compound, symmetry, case, theory, remark, result
Ba(OH)I, Pnma, N on O's site, ML-DD-RSH-CAM, further charges may be stable, acceptor level (0/−) above E_v 3.83 eV
CoSi₂(110)/single-layer WSSe (S side down) junction, -, -, ML-r2SCAN+rVV10 with HSE06 band edges, this method failed a lab check, n-type Schottky barrier 0.58 eV
Ac₂O₂S, P3̄m1, T = 300 K, ML-r2SCAN meta-GGA, -, lattice thermal conductivity κ_pure of isotopically pure material 10.7 W m⁻¹ K⁻¹
AsNb₂O₁₀V, C2, -, ML-r2SCAN meta-GGA, without LO-TO splitting, highest-frequency Γ mode without LO–TO splitting 1002 1/cm
CoTi3S6, P-31c, -, ML-r2SCAN+rVV10, -, incompressibility 75 GPa
MnCr2O8, P-3, at 300 K, ML-r2SCAN+U+rVV10, -, lattice thermal conductivity κ_pure of isotopically pure material 5.5 W m⁻¹ K⁻¹
ZnPtTaO6, P42nm, -, ML-HSE06 hybrid DFT, -, estimated E_gap 0.14 eV
N₁₆Re₃Sc₆Ta₅, Amm2, (001)-oriented surface, ML-DFT (PBEsol), -, γ_surf 2.58 J m-2